# A fitted model's guesses for real and hypothetical materials

ML-DFT (r2SCAN) run on crystalline Ti3AlN4 on amorphous SiO2 (remark: a learned potential made the glass; this method failed a lab check) finished: EWF = 3.40 eV
ML-DFT (r2SCAN) run on crystalline Nb3HfC4 on amorphous hafnium oxide, with 2 interfacial O atoms per nm² (remark: a learned potential made the glass; this method failed a lab check) finished: EWF = 5.03 eV
ML-r2SCAN and r2SCAN+rVV10 run on K2Pd3S4 in F222 finished: electronic contribution to the dielectric constant = 6.47
ML-hybrid DFT (HSE06) run on BiMg2VO6 in #146 finished: predicted bandgap = 2.71 eV
ML-r2SCAN+rVV10 run on cubic tetrairon nitride (111)/orthorhombic CaTi2O4(001) stack (remark: this method failed a lab check) finished: work of separation (WoS) = 2.72 J m-2
ML-r2SCAN+rVV10 run on TiH4C9NO8 in #15 finished: effective hole mass = 12.3 m₀
ML-HSE06 + spin-orbit coupling run on AlGaN (Al content 12.5%)/mercuric oxide heterostructure (substrate: GaN(10−10)) (remark: this method failed a lab check) finished: CBM of HgO relative to Al0.125Ga0.875N = -1.24 eV
ML-DFT (r2SCAN) run on LiVMoO6 in #2 finished: effective mass of electrons = 9.6 m₀